Estimates for ideal, clean interfaces

crystal  method  remark  work of separation [J/m^2]
dititanium oxide (0001) [P-3m1]/YAg(111) [Pm-3m]  ML-r²SCAN+rVV10  -  3.01
K2Pt(111) [Fm-3m]/lanthanum disilicate (001) [P2_1/c]  ML-r²SCAN+rVV10  -  1.12
vanadium monoboride (010) [Cmcm]/calcium peroxide (001) [I4/mmm]  ML-r²SCAN+rVV10  this method failed a lab check: work of separation  6.62
Fm-3m YB12(111) on P6/mmm MgB2(10-10)  ML-r²SCAN+rVV10  -  3.89
Pnma SrRuO3(100) on Fd-3m LiGa(110)  ML-r²SCAN+rVV10  -  1.96
Co2FeAl(111) [Fm-3m]/yttrium disilicide (001) [I4_1/amd]  ML-r²SCAN+rVV10  -  4.16
nickel monoaluminide (110) [Pm-3m]/Cu3AsS4(010) [Pmn2_1]  ML-r²SCAN+rVV10  this method failed a lab check: work of separation  1.78
Nb3Au(110) [Pm-3n]/tungsten carbide (11-20) [P-6m2]  ML-r²SCAN+rVV10  -  5.2
P63/mmc Ru(10-10) on I41md NbP(101)  ML-r²SCAN+rVV10  -  4.49
Pnma HfSi(001) on R-3m RbSmO2(0001)  ML-r²SCAN+rVV10  this method failed a lab check: work of separation  0.3
Pm-3m Ti3AlC(111) on Fm-3m Li2S(111)  ML-r²SCAN+rVV10  this method failed a lab check: work of separation  0.8
indium(110) [I4/mmm]/lead selenide (110) [Fm-3m]  ML-r²SCAN+rVV10  this method failed a lab check: work of separation  0.63
SrIn2P2(0001) [P6_3/mmc]/barium telluride (100) [Fm-3m]  ML-r²SCAN+rVV10  -  0.77
KYS2(10-14) [R-3m]/tellurium(10-10) [P3_121]  ML-r²SCAN+rVV10  -  0.37
ZnPtF6(01-12) [R-3]/NaScO2(0001) [R-3m]  ML-r²SCAN+rVV10  -  1.01
titanium digermanide (001) [Fddd]/neodymium monoselenide (100) [Fm-3m]  ML-r²SCAN+rVV10  -  1.59
aluminum tantalate (010) [Pbcn]/molybdenum diselenide (0001) [P6_3/mmc]  ML-r²SCAN+rVV10  -  0.37
Fm-3m Pd(110) on C2/m Pt3Si(110)  ML-r²SCAN+rVV10  -  3.51
strontium telluride (100) [Fm-3m]/yttrium platinum antimonide (100) [F-43m]  ML-r²SCAN+rVV10  -  1.26
MgPd(110) [Pm-3m]/barium zinc oxysulfide (110) [Cmcm]  ML-r²SCAN+rVV10  this method failed a lab check: work of separation  1.51
Fm-3m PtIn2(110) on Pm-3m NbRh3(110)  ML-r²SCAN+rVV10  -  3.16
potassium hexafluorosilicate (111) [Fm-3m]/Mg2PN3(100) [Cmc2_1]  ML-r²SCAN+rVV10  -  0.43
titanium trialuminide (112) [I4/mmm]/Pd2B(101) [Pnnm]  ML-r²SCAN+rVV10  -  3.58
gallium arsenide (100) [F-43m]/AgLaOS(102) [P4/nmm]  ML-r²SCAN+rVV10  -  1